Formula & Space group & Functional & Result \\
\hline
Zr2Fe5AlB2 & P4/mbm & ML-r2SCAN meta-GGA & unscreened plasma frequency 2.4 eV \\
trigonal Hg$_{3}$NbF$_{6}$ & P-31m, No. 162 & ML-r2SCAN+rVV10 & unscreened plasma frequency 4.8 eV \\
orthorhombic Fe$_{2}$PdSb$_{6}$ & Pnnm, No. 58 & ML-r2SCAN+rVV10 & unscreened plasma frequency 2.2 eV \\
tetragonal CuAg$_{2}$Ni$_{9}$ & P4/mmm, No. 123 & ML-r2SCAN meta-GGA & unscreened plasma frequency 5.7 eV \\
tetragonal Ga$_{2}$Pd$_{7}$ZnP$_{3}$ & I-4m2, No. 119 & ML-r2SCAN meta-GGA & unscreened plasma frequency 3.6 eV \\
orthorhombic V$_{6}$W$_{5}$Rh & Immm, No. 71 & ML-r2SCAN meta-GGA & unscreened plasma frequency 5.3 eV \\
hexagonal Mn$_{3}$Ru$_{3}$AuSe$_{4}$ & P-6m2, No. 187 & ML-r2SCAN meta-GGA & unscreened plasma frequency 2.2 eV \\
cubic Pd$_{6}$HgAl & Fm-3m, No. 225 & ML-r2SCAN, from the Fermi surface & direction-averaged plasma frequency 5.0 eV \\
monoclinic Au$_{3}$Sb$_{4}$ & P2$_{1}$/c, No. 14 & ML-r2SCAN meta-GGA & unscreened plasma frequency 4.8 eV \\
hexagonal SrZr$_{3}$AuO$_{3}$ & P-6m2, No. 187 & ML-r2SCAN meta-GGA & unscreened plasma frequency 3.0 eV \\
La8Rh2GaCo & P2/m & ML-r2SCAN meta-GGA & unscreened plasma frequency 2.2 eV \\
Zr7Mo2N2 & P4mm & ML-r2SCAN, from the Fermi surface & direction-averaged plasma frequency 3.0 eV \\
monoclinic ordered Ta$_{0.5}$Nb$_{0.5}$W$_{2}$ & C2/m, No. 12 & ML-r2SCAN, from the Fermi surface & direction-averaged plasma frequency 6.7 eV \\
La2Pd3In5 & Cmc21 & ML-r2SCAN meta-GGA & unscreened plasma frequency 2.8 eV \\
trigonal Sn$_{5}$Sb$_{4}$Se & P-3, No. 147 & ML-r2SCAN meta-GGA & unscreened plasma frequency 4.9 eV \\
monoclinic KCuMnSe$_{3}$ & P2$_{1}$/m, No. 11 & ML-r2SCAN meta-GGA & unscreened plasma frequency 1.7 eV \\